a-Y0.8Ba0.2O1.4 on monolayer WSe2 / ML-r²SCAN with hybrid band edges (remark: a learned potential made the glass; this method failed a lab check) / electron barrier 2.81 eV
a-Si0.7La0.3O1.59N0.18 on 4H-SiC / ML-r²SCAN with hybrid band edges (remark: a learned potential made the glass; this method failed a lab check) / electron barrier 2.17 eV
amorphous Al0.9Mg0.1O1.05N0.26 on AlGaAs2 / ML-r²SCAN with hybrid band edges (remark: a learned potential made the glass; this method failed a lab check) / electron barrier 1.08 eV
a-Pr2O3 on 4H-SiC / ML-r²SCAN with hybrid band edges (remark: a learned potential made the glass; this method failed a lab check; 4f levels left out) / electron barrier -0.29 eV
a-GaTaO4 on 4H-SiC / ML-r²SCAN with hybrid band edges (remark: a learned potential made the glass; this method failed a lab check) / electron barrier 0.43 eV
a-Ta0.6Ge0.4O2.3 on Ge / ML-r²SCAN with hybrid band edges (remark: a learned potential made the glass; this method failed a lab check) / electron barrier 1.84 eV
a-Ca0.6Al0.4O1.2 on 4H-SiC / ML-r²SCAN with hybrid band edges (remark: a learned potential made the glass; this method failed a lab check) / electron barrier 0.26 eV
a-Ti0.6Si0.4O2 on InGaAs2 / ML-r²SCAN with hybrid band edges (remark: a learned potential made the glass; this method failed a lab check) / electron barrier 2.13 eV